At the ML-r²SCAN level, tetragonal silver bismuth molybdenum oxide AgBiMo2O8 in I-4 shows a crystal binding energy relative to isolated atoms of 5.05 eV atom⁻¹.
According to ML-r2SCAN+rVV10, tetragonal ZrTc intermetallic in P4_2/ncm has a crystal binding energy relative to isolated atoms of 6.61 eV atom⁻¹.
At the ML-r²SCAN level, Hf15V3Co2Rh26 in I4/m shows a crystal binding energy relative to isolated atoms of 6.55 eV atom⁻¹.
At the ML-r²SCAN level, tetragonal CaBePt2Al intermetallic in I-4m2 shows a crystal binding energy relative to isolated atoms of 5.08 eV atom⁻¹.
According to ML-r²SCAN, monoclinic Na6HCl5 in C2/m has a crystal binding energy relative to isolated atoms of 3.02 eV atom⁻¹.
According to ML-r²SCAN, tetragonal La2Rh3CuIn4 intermetallic in P-4m2 has a crystal binding energy relative to isolated atoms of 4.33 eV atom⁻¹.
According to ML-r²SCAN, Li5Ru4B in P2/m has a crystal binding energy relative to isolated atoms of 3.96 eV atom⁻¹.
At the ML-r²SCAN level, orthorhombic strontium zirconium platinum germanide Sr2ZrPtGe4 in Amm2 shows a crystal binding energy relative to isolated atoms of 4.58 eV atom⁻¹.
According to ML-r²SCAN, hexagonal La2RhAl3 intermetallic in P6_3/mmc has a crystal binding energy relative to isolated atoms of 4.71 eV atom⁻¹.
According to ML-r²SCAN, hexagonal Ti4ZnGeB2 in P-6m2 has a crystal binding energy relative to isolated atoms of 5.19 eV atom⁻¹.
According to ML-r²SCAN, hexagonal lanthanum scandium boride LaSc2B6 in P6/mmm has a crystal binding energy relative to isolated atoms of 6.07 eV atom⁻¹.
At the ML-r²SCAN level, Sr2PdSi2 in C2/m shows a crystal binding energy relative to isolated atoms of 4.04 eV atom⁻¹.